Estimates from a network trained on simulations for materials that may not exist:

Calculations on a dilute Nb dopant in bcc tungsten with ML-r²SCAN yield a solution energy E_sol (elemental solute reference) of -0.31 eV.

With ML-r²SCAN, we obtain for a dilute Mo solute in In (I4/mmm) a solution energy E_sol (elemental solute reference) of 2.15 eV.

Calculations on a dilute Cu dopant in palladium (Fm-3m) with ML-r²SCAN yield a solution energy E_sol (elemental solute reference) of -0.19 eV.

Calculations on a dilute Ti dopant in bismuth (R-3m) with ML-r2SCAN+rVV10 yield a solution energy E_sol (elemental solute reference) of 1.36 eV.

With ML-r²SCAN, we obtain for a dilute Bi dopant in barium (P63/mmc) a solution energy E_sol (elemental solute reference) of -2.11 eV.

Calculations on a dilute Mo solute in Al (Fm-3m) with ML-r²SCAN yield a solution energy E_sol (elemental solute reference) of -0.88 eV.

With ML-r²SCAN, we obtain for a dilute Si dopant in fcc silver a solution energy E_sol (elemental solute reference) of 0.88 eV.